| Formula | Space group | Method | Cohesive energy Ec including the spin-orbit interaction [eV atom⁻¹] |
|---|---|---|---|
| TaHSe2 | Fmm2 | ML-r²SCAN+rVV10 | 4.65 |
| GaSiAsO5 | Cmcm | ML-r²SCAN | 5.16 |